Estimated by a model fitted to DFT

When Fe on Hf's site next to N on O's site in HfO2 (Pca21) is calculated with estimated HSE06 (remark: shallow levels aren't counted), the +3/+2 charge-state transition energy above the VBM is 1.45 eV.

We ran ML-predicted HSE06 on the 1NN complex of an interstitial O atom with C at a site normally held by O in α-Al2O3 and found that its complex binding energy with E_F at mid-gap is 3 eV.

We ran estimated HSE06 on gallium replacing a titanium atom next to a nitrogen atom at an interstitial site in anatase TiO2 and found that its defect-pair binding energy for Ga_Ti(-1) + N_i(+5) → Ga_Ti–N_i(+4) is 1.04 eV.

We ran estimated r2SCAN on P migration by the interstitial mechanism in In2O3 (Ia-3) (bixbyite, charge +1) and found that its migration barrier is 1.41 eV.

We ran surrogate HSE06 on the Be_Ga-Mo_Ga complex in beta-Ga2O3 (C2/m) and found that its energy lowering upon pairing, Be_Ga(-1) + Mo_Ga(+1) → Be_Ga–Mo_Ga(0) is 0.55 eV.

We ran estimated HSE06 on Ti in place of one Zr atom paired with a Be interstitial in monoclinic ZrO2 (P21/c) (remark: shallow levels aren't counted) and found that its ε(+2/+1) referenced to the valence band edge is 3.1 eV.

When the Sn_La-V_La complex in rhombohedral LaAlO3 (R-3c) is calculated with ML-predicted HSE06 (remark: shallow levels aren't counted), the (+1/0) level measured from the valence band maximum is 0.43 eV.

We ran ML-HSE06 on diffusing Cl interstitials [-1] in Si (diamond-cubic) and found that its rate-limiting migration barrier is 1.22 eV.

When Cl on C's site next to Ti on Si's site in 4H-SiC is calculated with ML-predicted HSE06, the binding energy when E_F lies at the conduction band's bottom is 1.39 eV.

We ran ML-predicted HSE06 on the 1NN complex of C substituting for N with the Zr-on-Si substitution in β-Si3N4 (remark: shallow levels aren't counted) and found that its transition level below conduction band (+1/0) is 4.51 eV.

We ran surrogate HSE06 on W substituting for Y directly beside S substituting for O in cubic Y2O3 (remark: shallow levels aren't counted) and found that its transition level above valence band (+2/+1) is 2.91 eV.

We ran surrogate HSE06 on the Ta-on-Mo substitution and an extra Mo atom between lattice sites side by side in 2H-MoS2 (P63/mmc) and found that its charge-conserving binding energy for Ta_Mo(-1) + Mo_i(+1) → Ta_Mo–Mo_i(0) is 0.62 eV.